Estimates from a network trained on simulations

Pd(001) on MgTiO3(0001) (ilmenite structure) / ML-r²SCAN+rVV10 (remark: this method failed a lab check) / interfacial cleavage energy: 1.04 J/m2
Ga(010) on ZnWO4(010) (wolframite structure) / ML-r²SCAN+rVV10 (remark: this method failed a lab check) / interfacial cleavage energy: 0.65 J/m2
Pt (001)/ZnO (112̄0) / ML-r²SCAN+rVV10 (remark: this method failed a lab check) / interfacial cleavage energy: 1.71 J/m2
CuAu (101)/VSi-terminated V₃Si (001) / ML-r²SCAN+rVV10 (remark: this method failed a lab check) / interfacial cleavage energy: 3.37 J/m2
Ta (110)/MoC (101̄0) / ML-r²SCAN+rVV10 (remark: this method failed a lab check) / interfacial cleavage energy: 6.01 J/m2
Zr(0001) on B-ended VB2(0001) (aluminium diboride structure) / ML-r²SCAN+rVV10 (remark: this method failed a lab check) / interfacial cleavage energy: 5.86 J/m2
Rh (001)/CoSi (001) / ML-r²SCAN+rVV10 (remark: this method failed a lab check) / interfacial cleavage energy: 4.76 J/m2
Pb (001)/ZrC (110) / ML-r²SCAN+rVV10 (remark: this method failed a lab check) / interfacial cleavage energy: 2.15 J/m2
Ga (010)/TaSi₂ (0001) / ML-r²SCAN+rVV10 (remark: this method failed a lab check) / interfacial cleavage energy: 2.51 J/m2
Re (0001)/BeAl₂O₄ (101) / ML-r²SCAN+rVV10 (remark: this method failed a lab check) / interfacial cleavage energy: 1.49 J/m2
Ru (0001)/Mg₂SiO₄ (100) / ML-r²SCAN+rVV10 (remark: this method failed a lab check) / interfacial cleavage energy: 1.07 J/m2
CuZn (110)/Li₂CO₃ (001) / ML-r²SCAN+rVV10 (remark: this method failed a lab check) / interfacial cleavage energy: 0.34 J/m2
Ir (111)/PbF₂ (110) / ML-r²SCAN+rVV10 (remark: this method failed a lab check) / interfacial cleavage energy: 0.69 J/m2
Ir (001)/Si-terminated CoSi (111) / ML-r²SCAN+rVV10 (remark: this method failed a lab check) / interfacial cleavage energy: 4.74 J/m2
Pd(111) on TaN-ended Ta2N(10−11) (ε-Fe2N structure) / ML-r²SCAN+rVV10 (remark: this method failed a lab check) / interfacial cleavage energy: 3.52 J/m2
Os(0001) on TiSi-ended Ti5Si3(10−11) (Mn5Si3 structure) / ML-r²SCAN+rVV10 (remark: this method failed a lab check) / interfacial cleavage energy: 4.60 J/m2